Within ML-r2SCAN, orthorhombic Mn3Si2B2 [Cmmm, no. 65] is found to have a shear modulus of 114 GPa.
Within ML-r2SCAN+rVV10, Ba11Sr2Hg11As4P12 [P1] is found to have a shear modulus of 25.2 GPa.
orthorhombic ordered Zr1.5Ti0.5Ga [Cmmm, no. 65] was studied in ML-PBEsol, where its shear modulus equals 45.0 GPa.
tetragonal SbZr2GeN [P4/mmm, no. 123] was studied in ML-r2SCAN, where its shear modulus equals 41.7 GPa.
Ca2AlVO5 [Cm] was studied in ML-r2SCAN+U, where its shear modulus equals 71 GPa.
orthorhombic Al4Zn4Li3 [Immm, no. 71] was studied in ML-r2SCAN, where its shear modulus equals 39.2 GPa.
orthorhombic Ni2W [Pnma, no. 62] was studied in ML-r2SCAN, where its shear modulus equals 104 GPa.
Within ML-r2SCAN+rVV10, monoclinic V2OF8 [P2/c, no. 13] is found to have a shear modulus of 11.5 GPa.
tetragonal Mg23O26 [P4mm, no. 99] was studied in ML-r2SCAN, where its shear modulus equals 103 GPa.
Within ML-r2SCAN, orthorhombic Sn2Pb4Sb2O13 [Imm2, no. 44] is found to have a shear modulus of 81 GPa.
Na2Sr3NiTe3O14 [P21/c] was studied in ML-r2SCAN+rVV10, where its shear modulus equals 57 GPa.
Within ML-r2SCAN, Mg6Mo2N [P4/mmm] is found to have a shear modulus of 46.4 GPa.
Within ML-r2SCAN+rVV10, hexagonal PaIn2I4Cl2 [P6_3mc, no. 186] is found to have a shear modulus of 6.1 GPa.
tetragonal Mo2BaO4 [I4_1/amd, no. 141] was studied in ML-r2SCAN+U, where its shear modulus equals 28.0 GPa.
orthorhombic Cu6MnV [Cmcm, no. 63] was studied in ML-r2SCAN, where its shear modulus equals 58 GPa.
Within ML-r2SCAN+U, orthorhombic Mo3Rh2O12 [Cmmm, no. 65] is found to have a shear modulus of 54 GPa.